Learned estimates of DFT results for known or invented materials (not calculations).

Te3H5BrN2O (C2, monoclinic)
functional: ML-r2SCAN+rVV10
Pugh's ratio B/G: 2.03

InGa2Cu3MoRh5 (I4/mmm, tetragonal)
functional: ML-r2SCAN
Pugh's ratio B/G: 2.90

TaNbIr (Cmcm, orthorhombic)
functional: ML-r2SCAN
Pugh's ratio B/G: 2.47

Sr2MoO4 (Immm, orthorhombic)
functional: ML-r2SCAN+U
Pugh's ratio B/G: 1.91

Nb2CoAu (P4/mmm, tetragonal)
functional: ML-r2SCAN
Pugh's ratio B/G: 2.78

Zn2P2O6 (R-3, rhombohedral)
functional: ML-r2SCAN+rVV10
Pugh's ratio B/G: 2.66

CoPtPd2 (Fm-3m, cubic)
functional: ML-r2SCAN
Pugh's ratio B/G: 2.82

ScRuZn2 (I4/mmm)
functional: ML-r2SCAN
Pugh's ratio B/G: 2.70

SrDy2O4 (Pnma, orthorhombic)
functional: ML-r2SCAN
Pugh's ratio B/G: 1.80

La2Nb5Ga14Co3Pt4 (I4/mmm, tetragonal)
functional: ML-r2SCAN
Pugh's ratio B/G: 1.92

SrH4P2Se6 (P-1, triclinic)
functional: ML-r2SCAN+rVV10
Pugh's ratio B/G: 2.13

Ba4MgGaAl5 (P-6m2)
functional: ML-r2SCAN
Pugh's ratio B/G: 1.66

Hf6RhIn2 (P-62m, hexagonal)
functional: ML-r2SCAN
Pugh's ratio B/G: 2.12

Ga4ZnO2 (Cmcm, orthorhombic)
functional: ML-r2SCAN
Pugh's ratio B/G: 2.56

V6W5Ir (Immm, orthorhombic)
functional: ML-r2SCAN
Pugh's ratio B/G: 2.56

La2RhGe (P21/m)
functional: ML-r2SCAN
Pugh's ratio B/G: 3.40